Machine-learning estimates, not calculations

diamond cubic Si in Fd-3m, Pt on Si's site next to interstitial vanadium (V, which isn't a vacancy)
functional: ML-predicted DFT-HSE06
remark: shallow levels aren't counted
acceptor ionization energy (-1/0): 0.9 eV

zinc-blende SiGe in F-43m, Ta substituting for Si and S substituting for Ge on neighbouring sites, an ordered alloy
functional: ML-HSE06
remark: shallow levels aren't counted
E(0/-1) − E_VBM: 1.06 eV

quartz (SiO2) in P3221, Ba_Si-P_Si pair
functional: estimated HSE06
remark: shallow levels aren't counted
+2/+1 level, VBM-referenced: 0.64 eV

wurtzite GaN in P63mc, nearest-neighbor pair of interstitial Cr and Nb substituting for Ga
functional: estimated HSE06
remark: shallow levels aren't counted
+3/+2 level, VBM-referenced: 1.13 eV

rhombohedral LaAlO3, N on the O sublattice with one Ga atom in place of a host O atom as its nearest neighbour
functional: ML-predicted HSE06
remark: shallow levels aren't counted
transition level for +6/+4 relative to the VBM: 0.78 eV

molybdenite (MoS2) in P63/mmc, Ti substituting for Mo and B on the Mo sublattice side by side
functional: ML-estimated HSE06
remark: shallow levels aren't counted
E(-2/-3) − E_VBM: 1.16 eV

zinc-blende CdTe, nearest-neighbor pair of selenium in place of one tellurium atom and phosphorus replacing a tellurium atom
functional: ML-estimated HSE06
remark: shallow levels aren't counted
thermodynamic charge transition level (+1/-1) from the valence band: 0.18 eV

alpha-Al2O3, cobalt atom at an interstitial site beside a vacancy on the aluminum site
functional: estimated HSE06
remark: shallow levels aren't counted
+1/0 charge-state transition energy above the VBM: 1.47 eV

monoclinic HfO2, As on Hf's site next to Mg on Hf's site
functional: ML-estimated HSE06
remark: shallow levels aren't counted
energy of the +1/-1 transition above the valence band top: 1.28 eV

Hf0.5Zr0.5O2 in hafnia's polar orthorhombic form, with Hf and Zr in alternate (001) planes, one Mg atom in place of a host Hf atom and Li at a site normally held by Zr side by side
functional: surrogate HSE06
remark: shallow levels aren't counted
position of the -1/-2 level above the VBM: 1.6 eV

monoclinic ZrO2, P at a site normally held by Zr directly beside substitutional Ca on the Zr site
functional: estimated HSE06
remark: shallow levels aren't counted
ε(-1/-3) − E_V: 4.51 eV

beta-Si3N4 in P63/m, N monovacancy next to the V_Si defect
functional: surrogate HSE06
remark: shallow levels aren't counted
+1/0 thermodynamic level (from VBM): 0.93 eV

bixbyite In2O3, one Fe atom in an interstitial position and one Ti atom in place of a host In atom side by side
functional: ML-HSE06
remark: shallow levels aren't counted
E(+3/+2) − E_VBM: 1.67 eV

4H-SiC, C vacancy next to a vanadium interstitial defect
functional: ML-estimated DFT-HSE06
remark: shallow levels aren't counted
transition level above valence band (0/-1): 2.51 eV

zinc-blende InP in F-43m, Fe on In's site next to P on In's site
functional: surrogate HSE06
remark: shallow levels aren't counted
location of ε(+1/0) above the valence band edge: 1.23 eV

wurtzite ZnO, P replacing an O atom paired with the Zn vacancy
functional: estimated HSE06
remark: shallow levels aren't counted
ε(+3/+2) referenced to the valence band edge: 1.08 eV

C in Fd-3m, interstitial Na as a nearest neighbour of the Co interstitial
functional: estimated HSE06
remark: shallow levels aren't counted
ε(+1/0) − E_V: 3.55 eV

CaF2 in Fm-3m, nearest-neighbor pair of interstitial cobalt and oxygen replacing a fluorine atom
functional: ML-estimated HSE06
remark: shallow levels aren't counted
transition level above valence band (-1/-2): 8.81 eV

zinc-blende GaAs in F-43m, complex of a Cl atom occupying an As site and substitutional Zr on the Ga sublattice
functional: surrogate HSE06
remark: shallow levels aren't counted
E(0/-1) − E_VBM: 1.27 eV

sinoite (Si2N2O), first-neighbour pair formed by the Y-on-Si substitution and the C-on-N substitution
functional: ML-estimated HSE06
remark: shallow levels aren't counted
position of the 0/-1 level above the VBM: 1.97 eV

2H-WSe2 in P63/mmc, Sb substituting for W next to Nb on the W sublattice
functional: estimated HSE06
remark: shallow levels aren't counted
location of ε(-1/-2) above the valence band edge: 0.33 eV

zircon, ZrSiO4, interstitial N and one In atom in place of a host Zr atom side by side
functional: surrogate HSE06
remark: shallow levels aren't counted
ε(-2/-3) referenced to the valence band edge: 5.34 eV

cubic Y2O3, single Sn atom replacing Y with the Ga-on-Y substitution as its nearest neighbour
functional: ML-estimated HSE06
remark: shallow levels aren't counted
ε(-2/-3) referenced to the valence band edge: 5.21 eV

rock-salt MgO, Fe_Mg substitution paired with Nb substituting for Mg
functional: ML-predicted HSE06
remark: shallow levels aren't counted
ε(+1/0) above the valence band maximum: 5.19 eV

zircon-type HfSiO4, F-on-O substitution and the Be_Si substitutional defect side by side
functional: ML-predicted HSE06
remark: shallow levels aren't counted
location of ε(-1/-3) above the valence band edge: 6.92 eV

hexagonal La2O3 in P-3m1, Mo on La's site next to Y on La's site
functional: ML-predicted HSE06
remark: shallow levels aren't counted
+2/+1 thermodynamic level (from VBM): 2.48 eV

Ge-I, Pt-on-Ge substitution next to the Ti_Ge substitutional defect
functional: surrogate HSE06
remark: shallow levels aren't counted
0/-1 charge-state transition energy above the VBM: 0.48 eV

c-BN, Al on B's site next to Mn on B's site
functional: ML-HSE06
remark: shallow levels aren't counted
energy of the +2/+1 transition above the valence band top: 0.71 eV

cuprite Cu2O, N_O substitutional defect and the O monovacancy on neighbouring sites
functional: estimated HSE06
remark: shallow levels aren't counted
transition level above valence band (+1/0): 0.2 eV